Properties predicted by machine learning for materials that may not exist

[ML-DFT-r2SCAN] Th2HAs (space group P4/mmm): formation energy from the elements = -0.94 eV/atom
[ML-r²SCAN+rVV10] LiAl6In2Rh (space group P-3m1): formation energy from the elements = -0.22 eV/atom
[ML-r²SCAN+rVV10] Sc3Pd2ZnGa6 (space group P4/mmm): formation energy from the elements = -0.67 eV/atom
[ML-DFT-PBEsol] Ti4BeSi24N38 (space group P-1): formation energy from the elements = -1.20 eV/atom
[ML-DFT-r2SCAN] Ti3V3NiPt12 (space group Pmm2): formation energy from the elements = -0.78 eV/atom
[ML-DFT-r2SCAN] La6AlCo8Si2Ge (space group P21/c): formation energy from the elements = -0.36 eV/atom
[ML-DFT-r2SCAN] Ba8Ag3Pd12Au (space group C2/m): formation energy from the elements = -0.54 eV/atom
[ML-DFT-r2SCAN] NbNiAl (space group Cmcm): formation energy from the elements = -0.48 eV/atom
[ML-r²SCANh] NbSb31H48 (space group P1): formation energy from the elements = 0.10 eV/atom
[ML-DFT-r2SCAN] Hg3TeSe2 (space group Imm2): formation energy from the elements = -0.24 eV/atom
[ML-r²SCAN+rVV10] LiCuUTe3 (space group Cccm): formation energy from the elements = -0.85 eV/atom
[ML-DFT-r2SCAN] V4MoPd (space group P4/mmm): formation energy from the elements = -0.12 eV/atom